Estimates, from a fitted model

For each compound: ML-estimated elastic constant C11 [GPa]; ML-estimated atomic volume [Å³ per atom]; ML-estimated bulk modulus [GPa]
Ru0.65Co0.35: 418 12.8 266
Cs$_{3}$CCl$_{7}$: 14.4 33 10.5
CdCl$_{1.5}$F$_{0.5}$: 65 22 30.5
Mg$_{0.99}$Mn$_{0.01}$O$_{2}$H$_{2}$: 159 8.2 40.8
CrAlNi: 225 12.5 147
Li$_{0.75}$Na$_{0.25}$: 12.2 25 10.3
PrCoAu$_{4}$: 170 18.4 130
Sb$_{2}$Au$_{5}$Cl$_{21}$: 18.1 28 11.1